Estimates, from a fitted model

ML-estimated lattice part of the thermal conductivity [W/(m K)]
AuNbSn | 2.87
GaSiTe<sub>3</sub> | 1.46
Na0.05GaAg0.95S2 | 0.90
Nb<sub>0.0162</sub>Ta<sub>0.7938</sub>CoSb | 2.99
Nb0.86Co0.8Rh0.2Sb | 3.67
Lu<sub>0.5</sub>Sc<sub>0.5</sub>NiSb | 5.6
Cu<sub>2</sub>BeSnTe<sub>4</sub> | 4.70
Cu<sub>0.01</sub>Ga<sub>2</sub>TeSe<sub>1.85</sub>O<sub>0.15</sub> | 1.55
Ce<sub>4</sub>GePt<sub>4</sub> | 2.25
Tl<sub>3</sub>Fe | 1.09
Eu<sub>6</sub>TiGe<sub>3</sub>TeS<sub>13</sub> | 0.91
As<sub>3</sub>Se<sub>10</sub>Cl<sub>3</sub> | 1.07
Bi<sub>2</sub>Ge<sub>0.65</sub>RuTe<sub>0.35</sub> | 1.08
CuP<sub>2</sub>Eu | 3.46
YFeSb | 4.27
Cu<sub>0.03</sub>Li<sub>0.97</sub>InS<sub>2</sub> | 5.9
HgAg<sub>2</sub>Te<sub>4</sub>Ge | 0.400
PdBiRh (No. 216) | 2.11
Nd0.85Fe2.4Co1.6As12 | 3.15
CuIn<sub>0.27</sub>Al<sub>0.73</sub>Te<sub>2</sub> | 4.00
HfSe<sub>0.04</sub>S<sub>1.96</sub> | 6.7
SrLiP (P63/mmc) | 3.36
Ho<sub>0.085</sub>Nd<sub>0.765</sub>Fe<sub>4</sub>Sb<sub>12</sub> (No. 204) | 1.16
Zr<sub>3</sub>Si<sub>3</sub>Bi<sub>2</sub>Te<sub>15</sub> | 0.82